Task: estimate the ML-DFT-r2SCAN result for Ge dissolved in Co (hcp) at 450 K.
Answer: free energy of solute segregation to grain boundaries -0.30 eV